ML-r²SCAN gives Ba6Sr5Ca2Y3 [P6_3/m, No. 176] a VLT (10 nm film) of 48.6 %. ML-r²SCAN gives La11Mg9Ni4 [Cmmm, No. 65] a VLT (10 nm film) of 27.8 %. ML-r²SCAN predicts that SrZr2Pd9 [P4/mmm] has a VLT (10 nm film) of 11.7 %. ML-r²SCAN gives EuNi12B6 [R-3m, No. 166] a VLT (10 nm film) of 27.8 %. ML-r2SCAN+rVV10 gives Ba4RhZn [P2/m, No. 10] a VLT (10 nm film) of 42.7 %. ML-r²SCAN gives CsInNi8Sn2 [P2/c] a VLT (10 nm film) of 33.8 %. ML-r²SCAN gives CrCo7Ni3Pt5 [C2/m, No. 12] a VLT (10 nm film) of 15.2 %. ML-r²SCAN gives ordered CuTe3.6S2.4Au2 [P4/mmm, No. 123] a VLT (10 nm film) of 33.0 %.